Rough figures, taken from calculations and perturbed at random

We ran approximate HSE06 on a nearest-neighbor pair of titanium substituting for hafnium and a nitrogen atom occupying an oxygen site in polar orthorhombic HfO2 and found that its ε(-2/-3) measured down from the conduction band edge is 0.31 eV.
We ran approximate HSE06 on an extra, interstitial F atom paired with a H interstitial in silicon and found that its complex binding energy with E_F at mid-gap is 0.67 eV.
We ran approximate HSE06 on the Mg-on-Si substitution in the first coordination shell of a single O atom replacing N in β-Si3N4 (P63/m) (remark: the host may rearrange around Mg_Si–O_N(-3); the host may rearrange around O_N(-3); some electrons of O_N(-3) may be the host's own) and found that its equilibrium binding energy at the conduction band's bottom is -1.77 eV.
We ran approximate r2SCAN on Ag(i)^+1 in wurtzite GaN and found that its long-range migration barrier (within the (0 0 1) plane) is 0.83 eV.
We ran approximate HSE06 on B in place of one C atom paired with a vacant C site in 3C-SiC (F-43m) and found that its CBM-referenced depth of ε(+1/0) is 0.75 eV.
When Ti at a site normally held by Hf with the V_Hf defect as its nearest neighbour in HfSiO4 (I41/amd) is calculated with approximate HSE06 (remark: Ti_Hf–v_Hf(-4) may not be converged), the charge transition level (-2/-4) below the conduction band minimum is 4.8 eV.
When interstitially diffusing Sn [+4] in ZrSiO4 (I41/amd) (zircon-type) is calculated with approximate r2SCAN (remark: In r2SCAN a form with the displaced host atom further from the guest, or the host further rearranged, lies up to 0.6 eV below the lowest compact form), the kinetic barrier to long-range diffusion (along [0 0 1]) is 0.23 eV.
We ran approximate r2SCAN on W_i carrying total charge +6 in β-Ga2O3 (remark: r2SCAN's barrier changed by +0.30 eV from the smaller supercell to the larger, so it may not be converged in the cell's size; The r2SCAN search in 90 sites also met a path whose top is at only about 1.7 eV) and found that its migration enthalpy (along [0 1 0]) is 2.89 eV.
When interstitial potassium beside a sulfur atom occupying an oxygen site in alpha-quartz SiO2 (P3221) is calculated with approximate HSE06 (remark: S_O–K_i(+2) is lower with its parts further apart; S_O–K_i(+1) is lower with its parts further apart), the transition level above valence band (+2/+1) is 0.61 eV.
We ran approximate HSE06 on a vacancy left by a missing Mg atom next to B at a site normally held by Mg in MgO (Fm-3m) and found that its ε(+2/+1) above the valence band maximum is -0.04 eV.
When a complex of Ge in place of one In atom and W replacing an In atom in bixbyite In2O3 is calculated with approximate HSE06, the binding energy evaluated at mid-gap is -1.08 eV.
When a chlorine atom occupying an oxygen site paired with magnesium at an aluminum site in α-Al2O3 is calculated with approximate HSE06, the binding energy (positive if they attract) (Fermi level at the valence band's top) is 1.01 eV.
When N_O with a neighbouring V_O with charge -1 in ZrO2 (monoclinic) is calculated with approximate r2SCAN, the kinetic barrier to long-range diffusion (along [0 1 0]) is 2.31 eV.
When substitutional Cl on the Se site directly beside the W vacancy in bulk 2H-WSe2 is calculated with approximate HSE06, the binding energy for Cl_Se(+1) + v_W(-1) → Cl_Se–v_W(0) is 1.8 eV.
When the +3 state of mobile interstitial Al in GaAs (zinc-blende) is calculated with approximate r2SCAN, the migration barrier (in all three dimensions) is 1.44 eV.
When fluorine at a sulfur site next to a Ta_Mo substitution in 2H-MoS2 is calculated with approximate HSE06, the 0/-1 charge-state transition energy above the VBM is 1.42 eV.
We ran approximate r2SCAN on Zr on interstitial sites [+4] in fluorite CaF2 (remark: 2 of the search's elastic bands or relaxations gave no result, which could hide a lower path; In r2SCAN a form with the displaced host atom further from the guest, or the host further rearranged, lies up to 0.8 eV below the lowest compact form; The r2SCAN search in 324 sites also met a path whose top is at only about 2.4 eV; The lowest form's or the saddle's largest moves, in the smaller cell and then in HSE06, add up to over 0.8 Å, so HSE06's value is less sure) and found that its migration barrier (in all three dimensions) is 3.09 eV.
When Ag on the Zn site paired with N in place of one O atom in zincite (ZnO) is calculated with approximate HSE06 (remark: the host may rearrange around N_O(+3)), the binding energy (positive if they attract) (Fermi level at the valence band's top) is 1.43 eV.
We ran approximate HSE06 on the nearest-neighbour pair of substitutional N on the O site and N at a site normally held by O in Cu2O (Pn-3m) and found that its thermodynamic charge transition level (0/-1) from the valence band is 0.57 eV.
When the first-neighbour pair formed by a single H interstitial and a single N atom replacing O in anatase TiO2 is calculated with approximate HSE06 (remark: N_O–H_i(+6) may not be converged), the binding energy (positive if they attract) (N_O(+5) + H_i(+1) → N_O–H_i(+6)) is -0.03 eV.
When the W_Hf-Y_Hf complex in HfZrO4 (Pc) (an ordered alloy) is calculated with approximate HSE06 (remark: some electrons of W_Hf–Y_Hf(-4) may be the host's own), the ε(-2/-4) referenced to the valence band edge is 4.25 eV.
We ran approximate HSE06 on interstitial H in cubic Sc2O3 and found that its +1/-1 level, VBM-referenced is 4.44 eV.
We ran approximate HSE06 on an interstitial H atom with a single Si vacancy as its nearest neighbour in zinc-blende SiGe (an ordered alloy) and found that its fixed-charge binding energy (q = +1) is 1.24 eV.
We ran approximate HSE06 on the 1NN complex of substitutional O on the N site with the Y_Al substitutional defect in wurtzite AlN (P63mc) and found that its +1/-1 thermodynamic level (from VBM) is 5.3 eV.